Estimated by a model fitted to DFT

We ran ML-estimated r2SCAN on migration of interstitial niobium in C (Fd-3m) (diamond-cubic, charge -1) and found that its migration barrier is 3.77 eV.